Estimates from a network trained on simulations for real and hypothetical materials (not first-principles results).

Formula & Space group & System & Functional & Remark & Midgap formation energy [eV] \\
\hline
Hf$_6$TeO$_{14}$ & P$\bar{1}$, #2 & I-on-Te substitution, in the growth that favours it most & ML-r2SCAN+rVV10 with HSE06 band edges & further charges may be stable & 0.98 \\
barium selenate & Cmcm, #63 & K-on-Ba substitution, in the growth that favours it most & ML-r2SCAN with HSE06 band edges & further charges may be stable & 0.04 \\